Estimates for ideal, clean interfaces

[surrogate r2SCAN+rVV10] P42/mnm TaO2(110) on R-3m NaLuS2(0001) (remark: this method failed a lab check: work of separation): separation work = 0.57 J/m²
[surrogate r2SCAN+rVV10] Pnma NiSi(001) on Pm-3m Ni3Ge(100): separation work = 4.75 J/m²
[surrogate r2SCAN+rVV10] Pt(111) on RuO2(101) (rutile structure) (remark: this method has passed no lab check, and failed one on pairs that react): ideal work of separation (W_sep) = 1.89 J/m²
[surrogate r2SCAN+rVV10] TmAu(100) on a Rb2TeCl6(100) substrate (remark: this method failed a lab check: work of separation): separation work = 0.86 J/m²